Surrogate-model predictions

When a nearest-neighbor pair of Mo substituting for Al and Ga at an Al site in α-Al2O3 is calculated with ML-estimated HSE06, the binding energy of the -3 complex is 0.01 eV.
When F on C's site next to Sb on Si's site in 4H-SiC is calculated with estimated HSE06, the energy lowering upon pairing, F_C(+1) + Sb_Si(+1) → F_C–Sb_Si(+2) is 0.9 eV.
We ran estimated HSE06 on the Lu-on-Ga substitution and Be occupying one Ga site side by side in hexagonal GaN and found that its complex binding energy, Be_Ga(-1) + Lu_Ga(0) → Be_Ga–Lu_Ga(-1) is 0.17 eV.
When interstitial Fe beside a C_i interstitial in silicon is calculated with ML-HSE06, the fixed-charge binding energy (q = +1) is 1.09 eV.
When the nearest-neighbour pair of the Li_i defect and the B_Hf substitutional defect in monoclinic HfO2 [P21/c] is calculated with ML-predicted HSE06, the binding energy of the pair in charge state +2 is 1.07 eV.
When substitutional Al adjacent to vanadium at an interstitial site in carbon (C) [Fd-3m] is calculated with ML-HSE06 hybrid DFT, the binding energy (positive if they attract) (between neutral defects) is 4.9 eV.
We ran ML-predicted HSE06 on La substituting for Zr paired with an interstitial C atom at nearest-neighbour distance in monoclinic ZrO2 [P21/c] and found that its binding energy (positive if they attract) (La_Zr(-1) + C_i(+4) → La_Zr–C_i(+3)) is 1.2 eV.
When the B_Si-I_O pair in α-quartz SiO2 is calculated with ML-estimated HSE06, the binding energy (positive if they attract) (B_Si(0) + I_O(+2) → B_Si–I_O(+2)) is 3.22 eV.
We ran estimated HSE06 on Ca on the Al sublattice and one Sr atom in place of a host Al atom side by side in wurtzite AlN and found that its binding energy (positive if they attract) (Ca_Al(0) + Sr_Al(0) → Ca_Al–Sr_Al(0)) is 0.45 eV.
When a nearest-neighbor pair of Re on the Si site and La at a Hf site in HfSiO4 [I41/amd] is calculated with surrogate HSE06, the pair binding energy for a Fermi level at the valence band's top is 0.19 eV.
When the B_N-Re_B complex in h-BN [P63/mmc] is calculated with estimated HSE06, the binding energy associated with B_N(0) + Re_B(0) → B_N–Re_B(0) is 4.15 eV.
We ran ML-estimated HSE06 on interstitial In beside La in place of one In atom in bixbyite In2O3 and found that its neutral-state association energy is 0.25 eV.